Compound & Space group & System & Method & Remark & Result \\
\hline
Cs9Np3Se8S4 & P21, No. 4 & - & ML-DFT-r2SCAN & - & hole eff. mass 10.2 m_e \\
film of PbS(100) on CdTe(110) & - & - & ML-r2SCAN+rVV10 with HSE06 band edges & - & valence-band edge of PbS above that of CdTe 0.36 eV \\
ScTi5C6 & C2/m, No. 12 & (131)-oriented surface & ML-DFT-r2SCAN & - & surface energy per unit area 1.71 J/m2 \\
Ni27Ge6Ir6Ru2 & P1 & - & ML-DFT-r2SCAN & - & predicted bandgap energy 0.00 eV \\
La6Sc11V4Rh3O36 & P21/c, No. 14 & N on the O site & ML-r2SCAN with HSE06 band edges & further charges may be stable & (+1/0) defect level above the top of the valence band 0.49 eV \\
Lu9TaIn3BiO22 & P21 & - & ML-r2SCAN+rVV10, with HSE06's ε∞ & - & static dielectric constant ε0 19.8 \\
Nb2TcB2 & P4/mbm, No. 127 & (201)-oriented surface & ML-DFT-r2SCAN & - & surface energy per unit area 3.07 J/m2 \\
Y2C contact to 6H-SiC(0001) & - & - & ML-r2SCAN with HSE06 band edges & this method failed a lab check & Schottky barrier Φn 1.18 eV \\
MgCaZn2O4 & P1, No. 1 & (100)-oriented surface & ML-DFT-r2SCAN & - & surface energy per unit area 1.05 J/m2 \\
Ti6Ge7O26 & P21, No. 4 & (001)-oriented surface & ML-DFT-r2SCAN & - & surface energy per unit area 0.93 J/m2 \\
scandium(III) sulfide (Sc2S3) & R-3m, No. 166 & - & ML-r2SCAN+rVV10 & - & direction-averaged coefficient of linear thermal expansion (CLTE) at room temperature 12.4 ×10⁻⁶ K⁻¹ \\
Ba2Fe2(PO4)3F2 & P-1 & - & ML-r2SCAN+U & - & bulk modulus K 69 GPa \\
film of cubic ZrO2(110) on BiGaO3(001), coincidence cell 3 & - & - & ML-r2SCAN+rVV10 with HSE06 band edges & - & valence-band edge of ZrO2 above that of BiGaO3 -0.60 eV \\
film of YNiSb(110) on RbIO3(11-20) & - & - & ML-r2SCAN+rVV10 with HSE06 band edges & - & valence-band edge of YNiSb above that of RbIO3 2.71 eV \\
silver (Ag) & - & single tantalum impurity atom & ML-DFT-r2SCAN & - & solution enthalpy referenced to the pure solute element 2.21 eV \\
Sc8Ag4Se11 & C2/m & - & ML-DFT-r2SCAN & - & predicted bandgap energy 0.00 eV \\